# Properties predicted by machine learning for known or invented materials

When Ca<sub>3</sub>MgTe<sub>4</sub> (Pm-3m, #221) is calculated with ML-r²SCAN+rVV10, the estimated least direct gap slope with log volume is 1.7 eV.